Machine-learning estimates, not calculations

- palladium(100) on a sodium magnesium fluoride (101) substrate: surrogate r2SCAN+rVV10 (remark: this method failed a lab check: work of separation) ideal work of separation 0.67 J m⁻²
- hafnium(10-10) on a molybdenum digermanide (001) substrate: surrogate r2SCAN+rVV10 ideal work of separation 3.99 J m⁻²
- niobium diselenide (0001) on an YMg(110) substrate: surrogate r2SCAN+rVV10 ideal work of separation 2.39 J m⁻²
- magnesium(0001) on a LaRh(001) substrate: surrogate r2SCAN+rVV10 ideal work of separation 1.64 J m⁻²
- cubic tantalum nitride (100) on a ZrRu(111) substrate: surrogate r2SCAN+rVV10 ideal work of separation 3.37 J m⁻²
- indium phosphide (100) on a beryllium sulfide (110) substrate: surrogate r2SCAN+rVV10 ideal work of separation 0.41 J m⁻²
- silver pertechnetate (101) on a zinc cyanamide (110) substrate: surrogate r2SCAN+rVV10 ideal work of separation 0.79 J m⁻²
- magnesium silicon nitride (010) on a LaAsTe(001) substrate: surrogate r2SCAN+rVV10 ideal work of separation 0.93 J m⁻²
- silver subfluoride (10-10) on a monoclinic hafnium oxide (11-1) substrate: surrogate r2SCAN+rVV10 (remark: this method failed a lab check: work of separation) ideal work of separation 1.28 J m⁻²
- Sc3InN(110) on a hafnium diboride (10-11) substrate: surrogate r2SCAN+rVV10 ideal work of separation 2.59 J m⁻²
- LuMg(110) on a scandium diboride (11-20) substrate: surrogate r2SCAN+rVV10 ideal work of separation 3.99 J m⁻²
- Fm-3m Al(110) on P63/mmc Tc(10-10): surrogate r2SCAN+rVV10 ideal work of separation 3.74 J m⁻²
- BaPd(111) on a BaCu2Se2(001) substrate: surrogate r2SCAN+rVV10 (remark: this method failed a lab check: work of separation) ideal work of separation 1.8 J m⁻²
- titanium carbide (100) on a rhodium(100) substrate: surrogate r2SCAN+rVV10 ideal work of separation 3.46 J m⁻²
- trimolybdenum silicide (111) on a Ba2NF(01-12) substrate: surrogate r2SCAN+rVV10 (remark: this method failed a lab check: work of separation) ideal work of separation 0.92 J m⁻²
- P6/mmm BaAg5(10-10) on P6/mmm NbB2(10-11): surrogate r2SCAN+rVV10 ideal work of separation 1.71 J m⁻²
- niobium digermanide (10-10) on a NbIr(100) substrate: surrogate r2SCAN+rVV10 ideal work of separation 4.54 J m⁻²
- scandium tantalate (110) on a copper gallium sulfide (110) substrate: surrogate r2SCAN+rVV10 ideal work of separation 1.01 J m⁻²
- tantalum digermanide (10-11) on a ditungsten carbide (010) substrate: surrogate r2SCAN+rVV10 ideal work of separation 3.85 J m⁻²
- MnPd(001) on an orthorhombic strontium zirconate (101) substrate: surrogate r2SCAN+rVV10 (remark: this method failed a lab check: work of separation) ideal work of separation 1.73 J m⁻²
- CdZnTe2(001) [zincblende (100)] on a sodium fluoride (100) substrate: surrogate r2SCAN+rVV10 ideal work of separation 0.36 J m⁻²
- copper indium diselenide (103) on an AlInP2(100) [zincblende (110)] substrate: surrogate r2SCAN+rVV10 ideal work of separation 0.96 J m⁻²
- barium hexafluorotitanate (10-10) on a zinc thioaluminate (100) substrate: surrogate r2SCAN+rVV10 ideal work of separation 0.58 J m⁻²
- aluminum diboride (0001) on a ScAlN2(100) [wurtzite (11-20)] substrate: surrogate r2SCAN+rVV10 (remark: this method failed a lab check: work of separation) ideal work of separation 1.96 J m⁻²